Within ML-r²SCAN, Rh7Pt3 (Pmm2) is found to have an estimated band gap of 0.0 eV.